Compound; Symmetry; Method; c-axis hole effective mass [m_e]
Sm(SeH)₃; #176; ML-DFT (r2SCAN); 0.3
Mg3VN3; P63/m; ML-DFT (r2SCAN); 1.8
strontium sulfide SrS₂; #71; ML-r2SCAN+rVV10; 3
rubidium lithium plutonium bromide RbLiPuBr₅; #15; ML-r2SCAN+rVV10; 13
K₂AgBr₂I₂; #25; ML-r2SCAN+rVV10; 2.3
Gd3LaO6; R-3; ML-DFT (r2SCAN); 6
sodium cesium aluminum chloride NaCsAl₂Cl₈; #148; ML-r2SCAN+rVV10; 13
LaIrAsO₆; #149; ML-DFT (r2SCAN); 5
K₂SO₄; #164; ML-DFT (r2SCAN); 8
LiSbSe₂; #166; ML-r2SCAN+rVV10; 0.5
LaY3Ga4O12; R-3; ML-r2SCAN+rVV10; 2.8
titanium ruthenium sulfide TiRuS₃; #161; ML-r2SCAN+rVV10; 1.1
cesium chromium phosphide Cs₆CrP₄; #186; ML-r2SCAN+rVV10; 1.6
silver scandium zirconium sulfide Ag₂Sc₂ZrS₆; #162; ML-DFT (r2SCAN); 0.4
cesium lithium molybdenum sulfide Cs₃LiMo₂S₈; #164; ML-r2SCAN+rVV10; 4
sodium calcium praseodymium bromide NaCaPrBr₆; #163; ML-r2SCAN+rVV10; 0.8
C₂H₂FeClN₃; #15; ML-r2SCAN+rVV10; 11
silver rhodium hafnium sulfide Ag₂Rh₂HfS₆; #12; ML-DFT (r2SCAN); 0.9
Gd2YAlIn2S6; Cmm2; ML-r2SCAN+rVV10; 0.6
NaAlGe2O6; C2/c; ML-DFT (r2SCAN); 2.4
Hf(SiN₂)₂; #60; ML-DFT (r2SCAN); 1.4
ThH₃CsN₂O; #19; ML-r2SCAN+rVV10; 5
barium lanthanum titanium oxide BaLa₂Ti₃O₁₀; #63; ML-DFT (r2SCAN); 4
calcium silver sulfide CaAg₂S₂; #164; ML-r2SCAN+rVV10; 1.1